These calculated values have been blurred a little, so none is exact

compound; case; method; remark; result
Si-I; defect pair of a H interstitial and a Se substitutional; approximate DFT-HSE06; -; binding energy for neutral defects (> 0 is attractive) 1.52 eV
2H-WS2; defect pair of an O dopant on a S site and a C dopant on a S site; approximate DFT-HSE06; C_S–O_S(-1) has its parts in two layers; binding energy for C_S[−] + O_S[0] → (C_S–O_S)[−] (> 0 is attractive) -0.04 eV